Machine-learning estimates, not calculations

{"compound": "zinc-blende Si0.5Ge0.5", "space_group": "#216", "system": "Hf_Ge-V_Si pair, alloy in an ordered configuration", "method": "ML-hybrid DFT (HSE06)", "binding energy Eb for neutral defects (positive means attraction) [eV]": 1.06}
{"compound": "sinoite (disilicon dinitride oxide)", "system": "Hf_Si-S_O pair", "method": "surrogate hybrid DFT (HSE06)", "remark": "shallow levels aren't counted", "charge-state transition level (0/1-) referenced to the VBM [eV]": 5.52}
{"compound": "garnet YAG", "system": "vanadium hopping between interstitial positions, charge state +3", "method": "estimated DFT (r2SCAN)", "migration barrier [eV]": 1.08}
{"compound": "rutile titanium dioxide", "system": "rhenium hopping between interstitial positions, charge state +4", "method": "estimated DFT (r2SCAN)", "migration barrier [eV]": 1.94}
{"compound": "Ga2O3", "space_group": "C2/m", "system": "Ba migration by the vacancy mechanism, β-phase, on Ga's site, paired with a vacancy of Ga, charge -4", "method": "estimated DFT (r2SCAN)", "migration barrier [eV]": 2.49}
{"compound": "cubic scandium oxide", "system": "iron interstitial paired with a vanadium interstitial", "method": "ML-hybrid DFT (HSE06)", "binding energy Eb for Fe_i^{0} + vanadium_i^{1-} → (Fe_i-vanadium_i)^{1-} (positive means attraction) [eV]": 0.82}
{"compound": "hexagonal gallium nitride", "system": "Ag_Ga-C_i pair", "method": "ML-hybrid DFT (HSE06)", "remark": "shallow levels aren't counted", "charge-state transition level (0/1-) referenced to the VBM [eV]": 2.22}
{"compound": "zinc-blende aluminum arsenide", "system": "beryllium hopping between interstitial positions, charge state +2", "method": "ML-estimated hybrid DFT (HSE06)", "migration barrier [eV]": 0.57}
{"compound": "w-aluminum nitride", "system": "Zn_Al-Na_i pair", "method": "ML-hybrid DFT (HSE06)", "remark": "shallow levels aren't counted", "charge-state transition level (1+/0) referenced to the VBM [eV]": 0.34}
{"compound": "bixbyite indium oxide", "system": "Al_In-P_O pair", "method": "ML-estimated hybrid DFT (HSE06)", "binding energy Eb for Al_In^{0} + P_O^{5+} → (Al_In-P_O)^{5+} (positive means attraction) [eV]": 1.2}
{"compound": "HfZrO4", "space_group": "Pc", "system": "Na on Zr's site next to Si on Hf's site, an ordered alloy", "method": "ML-predicted hybrid DFT (HSE06)", "binding energy Eb for Na_Zr^{3-} + Si_Hf^{0} → (Na_Zr-Si_Hf)^{3-} (positive means attraction) [eV]": 0.81}
{"compound": "beta-Si3N4", "space_group": "P63/m", "system": "Zr on Si's site next to interstitial Li", "method": "ML-estimated hybrid DFT (HSE06)", "remark": "shallow levels aren't counted", "charge-state transition level (2-/3-) referenced to the VBM [eV]": 5.63}
{"compound": "sapphire (alumina)", "system": "Ga_Al-In_Al pair", "method": "estimated hybrid DFT (HSE06)", "remark": "shallow levels aren't counted", "charge-state transition level (1+/0) referenced to the VBM [eV]": 0.25}
{"compound": "alpha-quartz SiO2", "space_group": "P3221", "system": "Br on O's site next to Na on Si's site", "method": "estimated hybrid DFT (HSE06)", "remark": "shallow levels aren't counted", "charge-state transition level (2+/1+) referenced to the VBM [eV]": 0.65}
{"compound": "cubic yttrium oxide", "space_group": "#206", "system": "germanium dopant on an yttrium site paired with a vanadium interstitial", "method": "ML-hybrid DFT (HSE06)", "binding energy Eb for Ge_Y^{1+} + vanadium_i^{2+} → (Ge_Y-vanadium_i)^{3+} (positive means attraction) [eV]": 0.3}
{"compound": "zinc-blende GaSb", "space_group": "F-43m", "system": "interstitial Ga next to interstitial Li", "method": "ML-estimated hybrid DFT (HSE06)", "remark": "shallow levels aren't counted", "charge-state transition level (2+/0) referenced to the VBM [eV]": 0.62}